Estimates for ideal, clean interfaces

Fm-3m Ca(110)/P63/mmc La(0001) stack / ML-predicted r2SCAN+rVV10 / work of separation: 1.25 J/m²
P21/m Pt6Si5(001)/R3m MoS2(0001) stack / ML-predicted r2SCAN+rVV10 (remark: this method failed a lab check: work of separation) / work of separation: 0.83 J/m²
Pmmn CuTe(001) on I4/mmm Bi2O2Se(112) / ML-predicted r2SCAN+rVV10 (remark: this method failed a lab check: work of separation) / work of separation: 0.38 J/m²
Cmcm ZrGe2(010)/I4/mcm Ta2Si(211) stack / ML-predicted r2SCAN+rVV10 / work of separation: 3.39 J/m²
Pbam Ti9Se2(100)/Fm-3m Ag(110) stack / ML-predicted r2SCAN+rVV10 / work of separation: 2.74 J/m²
P6/mmm SrPd5(10-10) on P6322 Ni3N(0001) / ML-predicted r2SCAN+rVV10 / work of separation: 3.8 J/m²
Pm-3m LaMg(110) on Pnma SrRuO3(010) / ML-predicted r2SCAN+rVV10 / work of separation: 4.1 J/m²
Fm-3m NbN(100)/Fm-3m ThP(100) stack / ML-predicted r2SCAN+rVV10 / work of separation: 1.32 J/m²
I-42d CuGaS2(101) on Pnnm OsP2(001) / ML-predicted r2SCAN+rVV10 / work of separation: 1.58 J/m²
Pm-3m TiTc(110) on I41/amd Sn(101) / ML-predicted r2SCAN+rVV10 / work of separation: 3.03 J/m²
P-6m2 LiPd(10-10)/P63/mmc MoSe2(0001) stack / ML-predicted r2SCAN+rVV10 (remark: this method failed a lab check: work of separation) / work of separation: 1.28 J/m²
Ba(110)–Al2O3(0001) (corundum type) interface / ML-predicted r2SCAN+rVV10 (remark: this method failed a lab check: a work of adhesion's change between two substrates) / work of separation: 1.59 J/m²
Fm-3m Ir2P(111)/I4/mmm ZrAl3(001) stack / ML-predicted r2SCAN+rVV10 / work of separation: 3.98 J/m²
P63/mmc Hf3Al3C5(0001)/Fm-3m Pd(110) stack / ML-predicted r2SCAN+rVV10 / work of separation: 4.61 J/m²
Fm-3m Co2FeAl(111)/Cmcm Fe3Al2Si4(010) stack / ML-predicted r2SCAN+rVV10 / work of separation: 4.66 J/m²
P42/mnm IrO2(101)/P63/mmc ZrNi3(10-10) stack / ML-predicted r2SCAN+rVV10 / work of separation: 4.23 J/m²
Im-3m Nb(111)/F-43m CdTe(111)B stack / ML-predicted r2SCAN+rVV10 (remark: this method failed a lab check: work of separation) / work of separation: 2.44 J/m²
P4/mmm TiAl(110) on Fm-3m Cu(110) / ML-predicted r2SCAN+rVV10 / work of separation: 3.09 J/m²
C2/m NbAs2(10-1)/I4/m Ti5Se4(110) stack / ML-predicted r2SCAN+rVV10 / work of separation: 1.02 J/m²
P4/mmm MnPt(110)/I-4 Ti3Ge(110) stack / ML-predicted r2SCAN+rVV10 / work of separation: 3.48 J/m²
Na(110)–fluorite-type PbF2(110) interface / ML-predicted r2SCAN+rVV10 (remark: this method failed a lab check: a work of adhesion's change between two substrates) / work of separation: 0.6 J/m²
Pm-3m NiAl(111) on I4/mmm Ba3In2O6(001) / ML-predicted r2SCAN+rVV10 (remark: this method failed a lab check: work of separation) / work of separation: 1.7 J/m²
Pm-3n W(110)/Fm-3m PbS(100) stack / ML-predicted r2SCAN+rVV10 (remark: this method failed a lab check: work of separation) / work of separation: 2.72 J/m²
Fm-3m CaSe(100)/R-3m Cs2O(0001) stack / ML-predicted r2SCAN+rVV10 / work of separation: 0.25 J/m²
P42/mnm MoO2(100)/Fm-3m NaH(100) stack / ML-predicted r2SCAN+rVV10 (remark: this method failed a lab check: work of separation) / work of separation: 0.71 J/m²
P-4m2 InGaSb2(001) [zincblende (100)]/F-43m InAs(100) stack / ML-predicted r2SCAN+rVV10 / work of separation: 1.93 J/m²
Ti(0001)–rhombohedral oxyfluoride-type YOF(0001) interface / ML-predicted r2SCAN+rVV10 (remark: this method failed a lab check: a work of adhesion's change between two substrates) / work of separation: 0.93 J/m²
C2/m TaAs2(20-1)/Pm-3n V3Sb(100) stack / ML-predicted r2SCAN+rVV10 / work of separation: 3.1 J/m²
R32 Ni3S2(01-12) on Fdd2 Sr3As4(010) / ML-predicted r2SCAN+rVV10 (remark: this method failed a lab check: work of separation) / work of separation: 1.73 J/m²
P63/mmc Nb4AlC3(0001)/Pnma Ru2Si(100) stack / ML-predicted r2SCAN+rVV10 / work of separation: 5.22 J/m²
In(101)–scheelite-type PbWO4(001) interface / ML-predicted r2SCAN+rVV10 (remark: this method failed a lab check: a work of adhesion's change between two substrates) / work of separation: 0.46 J/m²
Fm-3m Cu(111) on P-3m1 CaZn2P2(0001) / ML-predicted r2SCAN+rVV10 (remark: this method failed a lab check: work of separation) / work of separation: 1.71 J/m²